Predictions of a model fitted to DFT for known or invented materials (not simulated directly)

ML-r2SCAN+rVV10 predicts that BaSrAs4Se8 (Pbam, #55) has an energy offset of the second conduction band from the first of 0.0 eV.
ML-r2SCAN+rVV10 gives In2Se2IBr (Cm) an energy offset of the second conduction band from the first of 0.9 eV.